ML estimates (not simulated directly)

- InAlS3 [Cmc21], neutral S vacancy: ML-HSE06+D3 total magnetic moment change ΔM upon vacancy formation -0.002 μB
- BiO [R-3m, no. 166], neutral vacant O site (VO): ML-r2SCAN total magnetic moment change ΔM upon vacancy formation -0.005 μB
- Cs2BaPaSe4 [P2/m], neutral Se vacancy: ML-r²SCAN+rVV10 total magnetic moment change ΔM upon vacancy formation 0.242 μB
- GaV2 [Pnnm, no. 58], neutral vacant vanadium site (Va_V): ML-r2SCAN total magnetic moment change ΔM upon vacancy formation 1.544 μB
- CuBa4SbTe3 [P63/mmc, no. 194], neutral vacant Te site (VTe): ML-r2SCAN total magnetic moment change ΔM upon vacancy formation 0.006 μB
- PuCe3Rb4S8 [R-3m, no. 166], neutral vacant Pu site (VPu): ML-r²SCAN+rVV10 total magnetic moment change ΔM upon vacancy formation -3.976 μB
- RbFeAlMo2O9H [P21/c, no. 14], neutral vacant O site (VO): ML-r²SCAN+U total magnetic moment change ΔM upon vacancy formation 0.008 μB
- KTiTaO5 [Pnma], neutral O vacancy: ML-r2SCAN total magnetic moment change ΔM upon vacancy formation 0.008 μB
- Hg2MnTe3 [Cc, no. 9], neutral vacant Te site (VTe): ML-r2SCAN total magnetic moment change ΔM upon vacancy formation 0.002 μB
- Sc2Mg2Se5 [C222, no. 21], neutral vacant Se site (VSe): ML-r²SCAN+rVV10 total magnetic moment change ΔM upon vacancy formation 0.007 μB
- spinel Zn2SiO4, neutral vacant O site (VO): ML-r2SCAN total magnetic moment change ΔM upon vacancy formation 0.001 μB
- Sn2Cs2S5 [C2/c, no. 15], neutral vacant S site (VS): ML-r²SCAN+rVV10 total magnetic moment change ΔM upon vacancy formation 0.000 μB
- ZrLi2TeO6 [R3, no. 146], neutral vacant O site (VO): ML-HSE06 total magnetic moment change ΔM upon vacancy formation -0.001 μB
- AlMn4CuSe8 [Cmmm, no. 65], neutral vacant Mn site (VMn): ML-r2SCAN total magnetic moment change ΔM upon vacancy formation -4.202 μB
- Nb4LiKO11 [P21, no. 4], neutral vacant O site (VO): ML-HSE06 total magnetic moment change ΔM upon vacancy formation 0.009 μB
- W2Ta2O11 [Pmn21, no. 31], neutral vacant O site (VO): ML-r2SCAN total magnetic moment change ΔM upon vacancy formation 0.010 μB
- YWN3 [Iba2], neutral N vacancy: ML-r2SCAN total magnetic moment change ΔM upon vacancy formation 0.961 μB
- CuCdSnTe3 [C2221], neutral Te vacancy: ML-r²SCAN+rVV10 total magnetic moment change ΔM upon vacancy formation 0.001 μB
- SnBe4SrO7 [F-43m, no. 216], neutral vacant O site (VO): ML-r²SCAN+rVV10 total magnetic moment change ΔM upon vacancy formation 0.001 μB
- PtBa2N2 [I4/mmm, no. 139], neutral vacant N site (VN): ML-r2SCAN total magnetic moment change ΔM upon vacancy formation 0.987 μB
- Co2NiTe6 [C2/m, no. 12], neutral vacant Te site (VTe): ML-r2SCAN total magnetic moment change ΔM upon vacancy formation 0.001 μB
- Zr3CTe3 [P21/m], neutral Te vacancy: ML-r2SCAN total magnetic moment change ΔM upon vacancy formation -0.001 μB
- MnSiAs2O6 [P21/c, no. 14], neutral vacant O site (VO): ML-r²SCAN+U total magnetic moment change ΔM upon vacancy formation -0.002 μB
- Fe4YB [P6/mmm, no. 191], neutral vacant B site (VB): ML-r2SCAN total magnetic moment change ΔM upon vacancy formation 0.981 μB
- Ta3La3N8 [P4/mmm, no. 123], neutral vacant N site (VN): ML-r2SCAN total magnetic moment change ΔM upon vacancy formation 0.000 μB
- Ca2AgTlS4 [Pmn21, no. 31], neutral vacant Ag site (VAg): ML-r²SCAN+rVV10 total magnetic moment change ΔM upon vacancy formation 0.004 μB
- La4Hf8N3 [C2/m, no. 12], neutral vacant N site (VN): ML-r2SCAN total magnetic moment change ΔM upon vacancy formation 0.001 μB
- Cu3IrLi4 [Im-3m, no. 229], neutral vacant Li site (VLi): ML-r2SCAN total magnetic moment change ΔM upon vacancy formation 0.002 μB
- Ta3In7O18 [P-3m1, no. 164], neutral vacant O site (VO): ML-r2SCAN total magnetic moment change ΔM upon vacancy formation 0.001 μB
- Al2CdO4 [Fd-3m, no. 227], neutral vacant O site (VO): ML-r²SCAN+rVV10 total magnetic moment change ΔM upon vacancy formation -0.004 μB
- UAc2B4O12 [Immm, no. 71], neutral vacant O site (VO): ML-r2SCAN total magnetic moment change ΔM upon vacancy formation 1.930 μB
- Si7ZrO16 [P-1], neutral O vacancy: ML-r2SCAN total magnetic moment change ΔM upon vacancy formation -0.004 μB